ML estimates (not simulated directly):

crystal & space group & theory & remark & result \\
\hline
Pt3AlSb8 & R-3 & ML-r²SCAN & - & modulus of rigidity 52 GPa \\
non-crystalline Ti–Ge–Si (26 at.% Ti, 12 at.% Ge and 62 at.% Si) & - & ML-r2SCAN+rVV10 & a learned potential made the glass & elastic modulus (E) 120 GPa \\